Machine-learning estimates for real and hypothetical materials (not first-principles results)

When Ti3Pa4Th4SbTe4 (C222) is calculated with ML-DFT (r2SCAN), the largest principal plasma frequency is 2.65 eV.

When Ca5Sn4Ge3Pd10 (P-6m2) is calculated with ML-DFT (r2SCAN), the largest principal plasma frequency is 4.14 eV.

We ran ML-DFT (r2SCAN) on MoSi3 (Pmma) and found that its largest principal plasma frequency is 2.49 eV.

When Al5PtRhNa (Imm2) is calculated with ML-DFT (r2SCAN), the largest principal plasma frequency is 6.01 eV.

When FeNb4Ta5 (P4/mmm) is calculated with ML-DFT (r2SCAN), the largest principal plasma frequency is 6.96 eV.

When VNi5Ag5Pt (P-31m) is calculated with ML-DFT (r2SCAN), the largest principal plasma frequency is 4.24 eV.

We ran ML-DFT (r2SCAN) on SnAl6Nb5 (Immm) and found that its largest principal plasma frequency is 3.92 eV.

When ScIn2Si3NiPb6 (P-62m) is calculated with ML-DFT (r2SCAN), the largest principal plasma frequency is 4.56 eV.

We ran ML-DFT (r2SCAN) on Ga2Y5Se (C2/m) and found that its largest principal plasma frequency is 2.02 eV.

We ran ML-DFT (r2SCAN) on BaFeCuNiGe2Rh3 (Pmmn) and found that its largest principal plasma frequency is 3.13 eV.

When Al2RhMg8 (C2/m) is calculated with ML-DFT (r2SCAN), the largest principal plasma frequency is 5.37 eV.

When AlNiNd (P-62m) is calculated with ML-DFT (r2SCAN), the largest principal plasma frequency is 4.11 eV.

We ran ML-r²SCAN+rVV10 on Y3GdSr3Te8 (R-3m) and found that its largest principal plasma frequency is 2.74 eV.

We ran ML-DFT (r2SCAN) on Rh6OsNb (P4/mmm) and found that its largest principal plasma frequency is 6.02 eV.

We ran ML-DFT (r2SCAN) on Mo6Li5Zr (Immm) and found that its largest principal plasma frequency is 5.66 eV.

When YGaPo3 (C2/m) is calculated with ML-r²SCAN+rVV10, the largest principal plasma frequency is 0.67 eV.

We ran ML-DFT (r2SCAN) on Ir5BiAg3Ga15La48 (P1) and found that its largest principal plasma frequency is 1.29 eV.

We ran ML-DFT (r2SCAN) on WPt2 (Immm) and found that its largest principal plasma frequency is 7.72 eV.

When Al2MnNb6 (P-62m) is calculated with ML-DFT (r2SCAN), the largest principal plasma frequency is 5.54 eV.

When Li2Mg (P6/mmm) is calculated with ML-DFT (r2SCAN), the largest principal plasma frequency is 7.42 eV.

When Be3Sc6Te7 (P-1) is calculated with ML-DFT (r2SCAN), the largest principal plasma frequency is 2.34 eV.

When Li2Ga2Si4Pt5Rh2 (P4mm) is calculated with ML-DFT (r2SCAN), the largest principal plasma frequency is 4.47 eV.

When Ni9V2Ge (P2) is calculated with ML-DFT (r2SCAN), the largest principal plasma frequency is 2.29 eV.

We ran ML-DFT (r2SCAN) on CuV2Ga (P4_2/mmc) and found that its largest principal plasma frequency is 2.66 eV.